Surrogate-model predictions

| formula | symmetry | system | method | remark | result |
|---|---|---|---|---|---|
| 4H-SiC | #186 | B-for-Si substitution paired with a S-for-Si substitution | ML-predicted HSE | shallow levels aren't counted | (0/1−) thermodynamic transition level above the valence band edge 2.74 eV |
| monoclinic HfO2 | P21/c | Se on O's site next to Si on O's site | ML-estimated HSE | shallow levels aren't counted | (2+/0) thermodynamic transition level above the valence band edge 2.99 eV |